Task: estimate the ML-r2SCAN+rVV10 with HSE06 band edges result for the HfGeO₄(112)–Mo(110) interface.
Answer: Schottky barrier Φ_n 2.30 eV

Q: What does ML-r2SCAN+rVV10 with HSE06 band edges give for the Y₂SiO₅(001)–Ni(001) interface?
A: The Schottky barrier Φ_n is 3.26 eV.

Task: estimate the ML-r2SCAN+rVV10 with HSE06 band edges result for the tetragonal zirconia-structured HfO₂(101)–Re(0001) interface.
Answer: Schottky barrier Φ_n 2.38 eV

Q: What does ML-r2SCAN+rVV10 with HSE06 band edges give for the SrF₂(110)–Os(0001) interface?
A: The Schottky barrier Φ_n is 4.16 eV.

Q: What does ML-r2SCAN+rVV10 with HSE06 band edges give for the TeO₂(100)–Mo(110) interface?
A: The Schottky barrier Φ_n is 1.99 eV.

Q: What does ML-r2SCAN+rVV10 with HSE06 band edges give for the LaGaO₃(100)–Ni(001) interface?
A: The Schottky barrier Φ_n is 2.03 eV.

Q: What does ML-r2SCAN+rVV10 with HSE06 band edges give for Ir(001) on ZnF2(110) (rutile structure)?
A: The Schottky barrier Φ_n is 2.16 eV.

Task: estimate the ML-r2SCAN+rVV10 with HSE06 band edges result for the ZnO(112̄0)–Zr(0001) interface.
Answer: Schottky barrier Φ_n -0.20 eV

Q: What does ML-r2SCAN+rVV10 with HSE06 band edges give for the PbF₂(110)–Bi(0001) interface?
A: The Schottky barrier Φ_n is 2.53 eV.

Task: estimate the ML-r2SCAN+rVV10 with HSE06 band edges result for the SnO₂(110)–Ag(001) interface.
Answer: Schottky barrier Φ_n -0.30 eV

Task: estimate the ML-r2SCAN+rVV10 with HSE06 band edges result for Cu3Au(111) on ZrSiO4(101) (zircon structure).
Answer: Schottky barrier Φ_n 3.22 eV

Task: estimate the ML-r2SCAN+rVV10 with HSE06 band edges result for Co(0001) on SiO2(110) (rutile structure).
Answer: Schottky barrier Φ_n 3.74 eV

Task: estimate the ML-r2SCAN+rVV10 with HSE06 band edges result for the BaO(001)–RuAl(110) interface.
Answer: Schottky barrier Φ_n 1.17 eV

Q: What does ML-r2SCAN+rVV10 with HSE06 band edges give for CuAu(101) on CdF2(110) (fluorite structure)?
A: The Schottky barrier Φ_n is 1.02 eV.

Q: What does ML-r2SCAN+rVV10 with HSE06 band edges give for the BaO-terminated BaSnO₃(001)–Sb(0001) interface?
A: The Schottky barrier Φ_n is 0.62 eV.

Task: estimate the ML-r2SCAN+rVV10 with HSE06 band edges result for Sc(0001) on ZnF2(110) (rutile structure).
Answer: Schottky barrier Φ_n 0.77 eV

Task: estimate the ML-r2SCAN+rVV10 with HSE06 band edges result for the V₂O₅(001)–TiAl(101) interface.
Answer: Schottky barrier Φ_n 0.33 eV

Q: What does ML-r2SCAN+rVV10 with HSE06 band edges give for the LiGaO₂(100)–Mo(110) interface?
A: The Schottky barrier Φ_n is 1.15 eV.

Q: What does ML-r2SCAN+rVV10 with HSE06 band edges give for the NaTaO₃(001)–Ni(111) interface?
A: The Schottky barrier Φ_n is 0.38 eV.

Q: What does ML-r2SCAN+rVV10 with HSE06 band edges give for the LaInO₃(100)–W(110) interface?
A: The Schottky barrier Φ_n is 0.82 eV.

Task: estimate the ML-r2SCAN+rVV10 with HSE06 band edges result for the LiF(110)–Au(001) interface.
Answer: Schottky barrier Φ_n 6.49 eV

Q: What does ML-r2SCAN+rVV10 with HSE06 band edges give for the Si-terminated La₂SiO₅(010)–Tl(0001) interface?
A: The Schottky barrier Φ_n is 2.01 eV.

Task: estimate the ML-r2SCAN+rVV10 with HSE06 band edges result for the Ca-terminated CaSnO₃(010)–Ga(010) interface.
Answer: Schottky barrier Φ_n 0.35 eV

Task: estimate the ML-r2SCAN+rVV10 with HSE06 band edges result for the Al₂SiO₅(101)–Cu(111) interface.
Answer: Schottky barrier Φ_n 2.87 eV

Q: What does ML-r2SCAN+rVV10 with HSE06 band edges give for the Bi₂O₃(1̄01)–Cu(111) interface?
A: The Schottky barrier Φ_n is 1.50 eV.

Task: estimate the ML-r2SCAN+rVV10 with HSE06 band edges result for In(101) on LiCl(001) (rock salt structure).
Answer: Schottky barrier Φ_n 3.65 eV

Q: What does ML-r2SCAN+rVV10 with HSE06 band edges give for the Li₃PO₄(010)–Ir(001) interface?
A: The Schottky barrier Φ_n is 4.58 eV.

Task: estimate the ML-r2SCAN+rVV10 with HSE06 band edges result for Sb(0001) on BaO(001) (rock salt structure).
Answer: Schottky barrier Φ_n 2.17 eV

Q: What does ML-r2SCAN+rVV10 with HSE06 band edges give for the α-cristobalite-structured SiO₂(111)–Al(111) interface?
A: The Schottky barrier Φ_n is 4.07 eV.

Q: What does ML-r2SCAN+rVV10 with HSE06 band edges give for the Nb₂O₅(110)–Al₃Sc(111) interface?
A: The Schottky barrier Φ_n is 0.42 eV.

Task: estimate the ML-r2SCAN+rVV10 with HSE06 band edges result for the BaO(001)–Ni(001) interface.
Answer: Schottky barrier Φ_n 1.14 eV

Task: estimate the ML-r2SCAN+rVV10 with HSE06 band edges result for the CaO(001)–Au(001) interface.
Answer: Schottky barrier Φ_n 3.43 eV